Estimates for ideal, clean interfaces

Crystal  Functional  Remark  Result
B1 LiF(100) with a rhombohedral PdCoO$_2$(01$\bar{1}$5) overlayer  ML-r²SCAN+rVV10  this method failed a lab check: work of separation  interface separation energy 0.72 J/m²
cubic BaSnO$_3$(110) with an A15 Nb$_3$Te(110) overlayer  ML-r²SCAN+rVV10  this method failed a lab check: work of separation  interface separation energy 3.32 J/m²
hexagonal InN(10$\bar{1}$0) with a D03 Fe$_3$Si(111) overlayer  ML-r²SCAN+rVV10  this method failed a lab check: work of separation  interface separation energy 3.41 J/m²
AgMg(110) on CoSi2(110) (fluorite structure)  ML-r²SCAN+rVV10  this method has passed no lab check, and failed one on pairs that react  work of interfacial separation per unit area 2.27 J/m²
tetragonal BaO$_2$(001) with a cubic LuRh$_2$(100) overlayer  ML-r²SCAN+rVV10  this method failed a lab check: work of separation  interface separation energy 3.14 J/m²
hexagonal Be(0001) with an orthorhombic NiGe(101) overlayer  ML-r²SCAN+rVV10  -  interface separation energy 3.05 J/m²
orthorhombic HfGeTe$_4$(010) with a cubic CeO$_2$(110) overlayer  ML-r²SCAN+rVV10  -  interface separation energy 0.4 J/m²
tetragonal BiOCl(001) with a hexagonal NiSb(10$\bar{1}$0) overlayer  ML-r²SCAN+rVV10  this method failed a lab check: work of separation  interface separation energy 0.21 J/m²
cubic Ir(110) with a cubic Mo$_3$Ga(110) overlayer  ML-r²SCAN+rVV10  -  interface separation energy 6.65 J/m²
tetragonal BaS$_3$(101) with a cubic GaAs(111)B overlayer  ML-r²SCAN+rVV10  -  interface separation energy 0.9 J/m²
Cmcm CrB(111) on Fd-3m ScNi2(110)  ML-r²SCAN+rVV10  -  interface separation energy 4.94 J/m²
orthorhombic PtGe$_2$(101) with an orthorhombic Nb$_5$B$_6$(010) overlayer  ML-r²SCAN+rVV10  -  interface separation energy 3.91 J/m²
P21/m TiS3(001) on Ia-3 Sc2O3(110)  ML-r²SCAN+rVV10  -  interface separation energy 0.59 J/m²
ZnAl$_2$O$_4$(001) covered by Au(001)  ML-r²SCAN+rVV10  this method failed a lab check: a work of adhesion's change between two substrates  work of interfacial separation per unit area 0.78 J/m²
cubic ZrO$_2$(110) with a tetragonal TaRu(101) overlayer  ML-r²SCAN+rVV10  this method failed a lab check: work of separation  interface separation energy 2.56 J/m²
rhombohedral GeSb$_2$Te$_4$(0001) with a tetragonal Cs$_2$HgO$_2$(101) overlayer  ML-r²SCAN+rVV10  -  interface separation energy 0.2 J/m²
orthorhombic GeAsSe(001) with a zinc-blende BN(100) overlayer  ML-r²SCAN+rVV10  -  interface separation energy 0.55 J/m²
orthorhombic SrSi$_6$N$_8$(100) with an orthorhombic AlTaO$_4$(010) overlayer  ML-r²SCAN+rVV10  -  interface separation energy 3.09 J/m²
δ-TaNi$_3$(001) with a cubic RuAl(100) overlayer  ML-r²SCAN+rVV10  -  interface separation energy 4.83 J/m²
Cu(001) on BN(110) (zinc blende structure)  ML-r²SCAN+rVV10  this method failed its lab check  work of interfacial separation per unit area 1.39 J/m²
Fd-3m YRh2(111) on I4/mmm BaO2(001)  ML-r²SCAN+rVV10  this method failed a lab check: work of separation  interface separation energy 3.62 J/m²
tetragonal BiOF(001) with a tetragonal NbAs(001) overlayer  ML-r²SCAN+rVV10  this method failed a lab check: work of separation  interface separation energy 1.61 J/m²
Pm-3m TmAu(111) on P42/nmc Nb4O5(201)  ML-r²SCAN+rVV10  -  interface separation energy 2.16 J/m²
trigonal Si$_3$N$_4$(10$\bar{1}$0) with an orthorhombic P(010) overlayer  ML-r²SCAN+rVV10  -  interface separation energy 0.85 J/m²